RuPd$_{16}$Si$_{15}$ in Cm, No. 8 by ML-DFT (r2SCAN) => maximum local moment m$_{max}$ 0.354 Bohr magnetons
La2Mg12O15 in P-4m2, (102) surface, from the bulk band edges by ML-DFT (r2SCAN) => CBM depth below vacuum 0.88 eV